# Predictions of a model fitted to DFT (not calculations)

ML-HSE06 gives a $\mathrm{Ti_{Al}}$ center in CaAlCrO$_4$ (space group #62) (remark: further charges may be stable) a (0/+1) CTL above the VBM of 2.93 eV. ML-HSE06 gives a $\mathrm{F_{Zn}}$ center in ZnBe$_7$O$_8$ (space group #5) (remark: further charges may be stable) a (0/+1) CTL above the VBM of 1.41 eV. ML-r²SCAN with HSE06 band edges predicts that a $\mathrm{Zn_{i}}$ center in Zn$_3$BeO$_4$ (space group #121) (remark: further charges may be stable) has a (0/+1) CTL above the VBM of 3.37 eV. ML-HSE06 predicts that a $\mathrm{v_{Mo}}$ center in MoSeS (molybdenum sulfide selenide) (space group #187) (remark: further charges may be stable) has a (0/+1) CTL above the VBM of 0.28 eV. ML-r²SCAN with HSE06 band edges predicts that a $\mathrm{Al_{Zn}}$ center in ZnTiO$_3$ (zinc metatitanate) (space group #148) (remark: further charges may be stable) has a (0/+1) CTL above the VBM of 4.03 eV. ML-HSE06 gives a $\mathrm{Hg_{Te}}$ center in HgMnTe$_2$ (space group #115) (remark: further charges may be stable) a (0/+1) CTL above the VBM of 0.72 eV. ML-DD-RSH-CAM predicts that a $\mathrm{H_{i}}$ center in TlAsF$_6$ (thallium hexafluoroarsenate) (space group #166) (remark: further charges may be stable) has a (0/+1) CTL above the VBM of 5.80 eV. ML-HSE06 gives a $\mathrm{F_{O}}$ center in Zn$_3$InGaO$_6$ (space group #160) (remark: further charges may be stable) a (0/+1) CTL above the VBM of 2.82 eV. ML-r²SCAN with HSE06 band edges gives a $\mathrm{S_{i}}$ center in BiCu$_2$SbS$_4$ (space group #14) (remark: further charges may be stable) a (0/+1) CTL above the VBM of 0.49 eV. ML-r²SCAN with HSE06 band edges predicts that a $\mathrm{N_{O}}$ center in LaSb$_3$O$_9$ (space group #63) (remark: further charges may be stable) has a (0/+1) CTL above the VBM of 0.41 eV. ML-r²SCAN+rVV10 with HSE06 band edges predicts that a $\mathrm{P_{O}}$ center in PdSeO$_3$ (palladium selenite) (space group #11) (remark: further charges may be stable) has a (0/+1) CTL above the VBM of 0.86 eV. ML-r²SCAN with HSE06 band edges predicts that interstitial Re in BaRe4O9 (space group C2/c) (remark: further charges may be stable) has a (0/+1) CTL above the VBM of 1.11 eV. ML-HSE06 gives a $\mathrm{Sc_{i}}$ center in ScAs$_2$P$_3$O$_{14}$ (space group #174) (remark: further charges may be stable) a (0/+1) CTL above the VBM of 4.41 eV. ML-r²SCAN with HSE06 band edges predicts that a nitrogen-site vacancy (VN) in C14H10BrNS (space group P-1) (remark: further charges may be stable) has a (0/+1) CTL above the VBM of 0.32 eV. ML-r²SCAN with HSE06 band edges gives interstitial O in PtIn6Si2O9 (space group Fm-3m) (remark: further charges may be stable) a (0/+1) CTL above the VBM of 0.85 eV. ML-HSE06 predicts that a $\mathrm{P_{Ge}}$ center in chalcopyrite magnesium germanium phosphide (remark: further charges may be stable) has a (0/+1) CTL above the VBM of 1.85 eV.